Predictions of a model fitted to DFT for possibly hypothetical materials (not first-principles results).

According to ML-r2SCAN, CsHgSb [I4/mmm] has a mean electron mass of 0.34 m_e.
At the ML model of a dielectric-dependent hybrid with spin–orbit coupling level, the LaGa0.25Sc0.75O3–SrSnO3 heterointerface (substrate: K0.5Na0.5TaO3(001)) (remark: this method failed a lab check) shows an electron barrier from the first layer into the second of -2.61 eV.
According to ML-PBE0, TiPbO3 [Pbam] has an estimated band gap of 3.83 eV.
According to ML-r2SCAN, Zr2Y3GdLi2F22 [I-4] has an estimated band gap of 6.26 eV.
At the ML-r²SCAN+rVV10 level, C2Li3SbN4 [C2/c] shows a bulk modulus of 33.1 GPa.
At the ML-r²SCAN with HSE06's shift level, amorphous Zr0.38Ba0.22Ti0.22La0.18O1.69 (remark: a learned potential made the glass; this method failed a lab check) shows an estimated Tauc gap of 4.73 eV.
According to ML-r2SCAN, Ni0.68Sc0.19Hf0.13 glass (remark: a learned potential made the glass) has a formation energy of -0.34 eV/atom.
According to ML-r²SCAN+U, VTiRa2O6 [I4/mmm] has an estimated band gap of 0.83 eV.
According to ML-r2SCAN, the (11-20) SmRbO2 surface [R-3m] (from the bulk band edges) (remark: 4f levels left out) has an ionization energy of 3.78 eV.
At the ML-r2SCAN level, amorphous Al0.53Sc0.31Mg0.16O1.42 (remark: a learned potential made the glass) shows a formation energy of -3.25 eV/atom.
According to ML-r2SCAN, amorphous SiTaOxNy (Si:Ta = 59:41, O:N = 65:35) (remark: a learned potential made the glass) has a formation energy of -2.16 eV/atom.
According to ML-r2SCAN, the (0001) surface of MgRhSb [R3m] has a work function of 3.48 eV.
According to ML-RPBE, the (100) ZrTe4Ge surface [F-43m] has an adsorption energy of CO by RPBE of -0.29 eV.
At the ML-r2SCAN level, RuZn2Al4 [Cmcm] shows an energy of formation of -0.28 eV/atom.
At the ML-r²SCAN+U+rVV10 level, the (100) surface of BeV2O6 [P-1] shows an ionization energy of 8.89 eV.
At the ML-r2SCAN level, Sn4Ta2SrO14 [P-1] shows a bulk modulus of 126 GPa.
At the ML-HSE06 level, Na2CsZn2F7 [I4/mmm] shows an estimated band gap of 6.43 eV.
According to ML-r²SCAN+rVV10, C12Pt10Cl2N2O6 [P-1] has a bulk modulus of 34.6 GPa.
According to ML-HSE06, CrAl2Se4 [P-1] has an estimated band gap of 1.09 eV.
According to ML-r²SCAN+U+rVV10, NiFrCl3 [P63/mmc] has an estimated band gap of 3.47 eV.
At the ML-r2SCAN level, Si_B in BN [P63/mmc] (remark: further charges may be stable) shows a transition level above valence band (0/-1) of 3.45 eV.
According to ML-HSE06, F_Se in Ge4TeSe3 [R3m] (remark: further charges may be stable) has a transition level above valence band (+1/0) of 0.41 eV.
At the ML-r²SCAN+rVV10 level, amorphous Al48H41N11 at 2.088 g/cm³ (remark: a learned potential made the glass) shows a formation energy of -0.33 eV/atom.
At the ML-RPBE level, the (010) surface of MgSO4 [P2/c] shows an adsorption energy of O by RPBE of 3.15 eV.